Learned estimates of DFT results for possibly hypothetical materials:

When Fe2HgCu6Pb3S12(116) (space group #82) is calculated with ML-DFT (r2SCAN), the surface energy is 0.37 J/m².
We ran ML-r2SCAN+U on Cu2SiO4 (space group I-42d) and found that its shear modulus is 53 GPa.
We ran ML-hybrid DFT (HSE06) on amorphous SiScAlON (26.9 at.% Si, 8.3 at.% Sc, 2.6 at.% Al, 46 at.% O and 16.2 at.% N) (remark: a learned potential made the glass) and found that its estimated gap with tail states is 4.41 eV.
We ran ML-r2SCAN+rVV10 on monolayer ZrSe2 contacted by Ti (10-11) and found that its unrelaxed work of separation is 2.79 J/m².
We ran ML-HSE06 + SOC on the In0.25Al0.0625Ga0.6875Sb/Zn0.25Cd0.75S0.4375Te0.5625 heterojunction, (001) orientation, at the in-plane lattice constant of Zn0.5625Mg0.4375Te (remark: this method failed a lab check) and found that its hole barrier from the first layer into the second is 0.99 eV.
We ran ML-DFT (r2SCAN) on perovskite-type Rh3ErC(321) and found that its work function is 4.00 eV.
When titanium copper indium phosphide (Ti4CuInP2) (space group #187) is calculated with ML-DFT (r2SCAN), the estimated band gap is 0.00 eV.
When In on Zn's site in La3ZnAlS7 (space group P63) is calculated with ML-hybrid DFT (HSE06) (remark: further charges may be stable), the transition level above valence band (+1/0) is 2.33 eV.
When the (0001) surface of La3Bi3Rh (space group P3m1) is calculated with ML-r2SCAN+rVV10, the surface energy is 0.91 J/m².
We ran ML-r2SCAN+rVV10 with HSE06 band edges on monolayer HfSe2 contacted by Al (111) (remark: this method failed a lab check) and found that its electron barrier is 0.21 eV.
We ran ML-r2SCAN+rVV10 with HSE06 band edges on a TbMg (110) contact on CsPbCl3 (110) (remark: this method failed a lab check; 4f levels left out) and found that its electron barrier is 0.41 eV.
When amorphous C61Si27Nb12 oxide is calculated with ML-r2SCAN+rVV10 (remark: a learned potential made the glass), the Young's modulus is 43.1 GPa.